Estimates, from a fitted model

# ML-estimated Debye temperature Θ_D [K]; ML-estimated formation enthalpy [eV/atom]
EuIrO: 270 -1.9
FeCoCuPd: 337 -0.06
Cs0.99Na0.01Fe2As2: 250 -0.39
P2Se: 209 -0.14
triclinic SrTe2O7 [P-1]: 350 -1.7
LuNb4Al: 293 -0.17
Ca3Co7B2: 374 -0.20
CoGeS: 520 -0.41
ScTe3: 192 -0.9
Ir0.182C0.728Se2: 143 0.31
Ce3Pd3Sn4: 224 -0.9
PdAlFe2: 357 -0.34
NaIn0.99Ga0.01Ge: 205 -0.22
tetragonal BaGeSe [P4/nmm]: 224 -1.4
NaGeNO: 481 -1.2
YbIrBr4: 127 -1.3